formula	space group	theory	remark	result
ZrC(100) contact to ML GeSe	-	ML-r2SCAN+rVV10 with HSE06 band edges	this method failed a lab check	n-SBH 1.08 eV
BeCd24Se32Zn7	I-42m, #121	ML-HSEsol	-	estimated band-gap energy 1.66 eV
β-Ga2O3(001)/NbCrN interface	-	ML-r2SCAN with HSE06 band edges	this method failed a lab check	n-SBH 0.18 eV
cubic YZn(100) on top of hexagonal MnSb(10-10)	-	ML-r2SCAN+rVV10	this method failed a lab check	work of separation per unit area 2.28 J/m2
interface of In0.6875Al0.3125As with Al0.0625Ga0.9375Sb, pseudomorphic on InAs(001)	-	ML-HSE06 + spin-orbit coupling	this method failed a lab check	CBM of Al0.0625Ga0.9375Sb relative to In0.6875Al0.3125As 0.56 eV
Ag4BaF12	Im-3m, #229	ML-r2SCAN	-	bulk modulus B0 78 GPa
Ni(111) coating on β-NaFeO2-structured LiGaO2(010)	-	ML-r2SCAN+rVV10 with HSE06 band edges	-	n-SBH 1.68 eV
Ge11PtSc16	P-4, #81	ML-r2SCAN	-	estimated band-gap energy 0.00 eV
F6Li3Mn	P1, #1	ML-r2SCAN+U	-	electron effective mass 19.6 m_e
rhombohedral BaGeF6(01-12) on top of orthorhombic CsS(101), coincidence cell 2	-	ML-r2SCAN+rVV10	this method failed a lab check	work of separation per unit area 0.34 J/m2
K3NaTe2	C222	ML-HSE06	-	estimated band-gap energy 2.81 eV
Co9TiO20	I-4m2	ML-r2SCAN+U+rVV10	-	hole effective mass 4.8 m_e